Machine-learning estimates, not calculations

## beta-Ga2O3 (C2/m), F on O's site next to Mo on Ga's site
ML-HSE06 results
remark: shallow levels aren't counted
(+1/+2) double donor level above the valence band: 2.58 eV

## 4H-silicon carbide (P6_3mc), beryllium–nitrogen defect pair (Be_{C}–N_{i})
ML-HSE06 results
remark: shallow levels aren't counted
(0/+1) donor level above the valence band: 1.39 eV

## AlN (P63mc), Fe migration by the interstitial mechanism, wurtzite, charge +3
surrogate r2SCAN results
migration barrier: 2.07 eV

## bixbyite scandia, magnesium–tantalum defect pair (Mg_{Sc}–Ta_{Sc})
ML-estimated HSE06 results
remark: shallow levels aren't counted
(0/+1) donor level above the valence band: 4.81 eV

## wurtzite beryllia, antimony–vacancy pair moving on the beryllium sublattice, +1 charge state
ML-estimated HSE06 results
migration barrier: 2.72 eV

## polar orthorhombic hafnia (Pca2_1), niobium–tantalum defect pair (Nb_{Hf}–Ta_{Hf})
ML-HSE06 results
remark: shallow levels aren't counted
(-3/-2) triple acceptor level above the valence band: 5.39 eV

## zinc-blende SiGe (F-43m), Au on Si's site next to a vacancy of Si, an ordered alloy
surrogate HSE06 results
binding energy (positive = bound) for (Au_{Si}–V_{Si})[-2] formed from Au_{Si}[-1] + V_{Si}[-1]: 0.47 eV

## sapphire (aluminum oxide), pair made of carbon at the oxygen position and a vanadium interstitial defect
surrogate HSE06 results
binding energy (positive = bound) for (C_{O}–vanadium_{i})[+5] formed from C_{O}[+3] + vanadium_{i}[+2]: -0.69 eV

## gallium(III) nitride, fluorine–rhenium defect pair (F_{N}–Re_{Ga})
ML-HSE06 results
remark: shallow levels aren't counted
(-1/0) acceptor level above the valence band: 3.08 eV

## IGZO (P2/m), antimony–tin defect pair (Sb_{In}–Sn_{In}), compositionally ordered alloy
ML-predicted HSE06 results
binding energy (positive = bound) for E_F at midgap: -0.68 eV

## indium(III) phosphide, boron–potassium defect pair (B_{In}–K_{In})
ML-predicted HSE06 results
remark: shallow levels aren't counted
(-1/0) acceptor level above the valence band: 0.45 eV

## monoclinic ZrO2 (P21/c), Te on O's site next to interstitial C
ML-HSE06 results
remark: shallow levels aren't counted
(+6/+8) transition level below the conduction band: 4.73 eV

## antiferrodistortive STO, lutetium–chromium defect pair (Lu_{Sr}–Cr_{i})
ML-HSE06 results
binding energy (positive = bound) for Fermi level at the host's own trapped hole's level: 0.03 eV

## silicon, platinum–manganese defect pair (Pt_{Si}–Mn_{i})
ML-predicted HSE06 results
remark: shallow levels aren't counted
(0/+1) donor level above the valence band: 0.67 eV

## wurtzite ZnO (No. 186), defect pair of a S substitutional on O and a B substitutional on Zn
surrogate HSE06 results
binding energy (positive = bound) for (B_{Zn}–S_{O})[+1] formed from B_{Zn}[+1] + S_{O}[0]: 0.39 eV

## BN (F-43m), F on N's site next to interstitial Co
surrogate HSE06 results
binding energy (positive = bound) for neutral pair from neutral constituents: 2.23 eV

## ordered Hf0.5Zr0.5O2 (Pc), yttrium–vacancy defect pair (Y_{Hf}–V_{Hf}), compositionally ordered alloy
ML-predicted HSE06 results
remark: shallow levels aren't counted
(-1/0) acceptor level above the valence band: 1.08 eV

## gallium(III) arsenide, tantalum–nickel defect pair (Ta_{Ga}–Ni_{i})
estimated HSE06 results
remark: shallow levels aren't counted
(0/+1) donor level below the conduction band: 0.48 eV

## aluminum arsenide, nitrogen–carbon defect pair (N_{As}–C_{i})
ML-predicted HSE06 results
binding energy (positive = bound) for (N_{As}–C_{i})[-1] formed from N_{As}[0] + C_{i}[-1]: 1.17 eV

## C (Fd-3m), P on C's site next to interstitial Na
surrogate HSE06 results
binding energy (positive = bound) for E_F at the CBM: 1.75 eV

## quartz (silicon dioxide) (P3_221), pair made of a lithium interstitial defect and a vanadium interstitial defect
ML-predicted HSE06 results
remark: shallow levels aren't counted
(-1/0) acceptor level below the conduction band: 0.11 eV

## rutile germania (P4_2/mnm), indium–titanium defect pair (In_{Ge}–Ti_{Ge})
ML-HSE06 results
binding energy (positive = bound) for (In_{Ge}–Ti_{Ge})[0] formed from In_{Ge}[0] + Ti_{Ge}[0]: 0.11 eV

## c-indium(III) oxide, vacancy–oxygen defect pair (V_{In}–O_{i})
ML-predicted HSE06 results
remark: shallow levels aren't counted
(-1/0) acceptor level above the valence band: 2.04 eV

## diamond-cubic Ge (Fd-3m), Sb on Ge's site next to interstitial Be
ML-estimated HSE06 results
binding energy (positive = bound) for neutral pair from neutral constituents: 0.35 eV